## Y$_2$RhZn (P2$_1$/m)
ML-r2SCAN results
Poisson's coefficient ν: 0.370

## Ti$_4$Pd (Fmmm)
ML-r2SCAN results
Poisson's coefficient ν: 0.348

## ZrPtNiSr (F$\bar{4}$3m)
ML-r2SCAN results
Poisson's coefficient ν: 0.341

## Th$_2$Cd (I4/mcm)
ML-r2SCAN results
Poisson's coefficient ν: 0.329

## TbSiGe$_2$ (I$\bar{4}$)
ML-r2SCAN results
Poisson's coefficient ν: 0.264

## TlVOF$_3$ (Pbam)
ML-r²SCAN+U results
Poisson's coefficient ν: 0.290

## Hf$_3$Sc$_{24}$In$_{21}$Ir$_8$Rh$_{16}$ (Imma)
ML-r2SCAN results
Poisson's coefficient ν: 0.326

## Mg$_2$CrTiN$_4$ (Pmn2$_1$)
ML-r2SCAN results
Poisson's coefficient ν: 0.323

## Sc$_5$Se$_5$S$_2$ (C2/m)
ML-r2SCAN results
Poisson's coefficient ν: 0.278

## SmCr4Al8 (I4/mmm)
ML-r2SCAN results
Poisson's coefficient ν: 0.160

## LuPd$_2$As (Fm$\bar{3}$m)
ML-r2SCAN results
Poisson's coefficient ν: 0.421

## Ti$_3$PdPt$_2$ (Cmmm)
ML-r2SCAN results
Poisson's coefficient ν: 0.304

## K$_6$HgTe$_4$ (P6$_3$mc)
ML-r²SCAN+rVV10 results
Poisson's coefficient ν: 0.313

## Cs$_2$LaGdS$_4$ (P$\bar{3}$m1)
ML-r²SCAN+rVV10 results
Poisson's coefficient ν: 0.260

## BaSnTe3 (P-1)
ML-r²SCAN+rVV10 results
Poisson's coefficient ν: 0.337

## SrGaSc$_4$ (P6/mmm)
ML-r2SCAN results
Poisson's coefficient ν: 0.225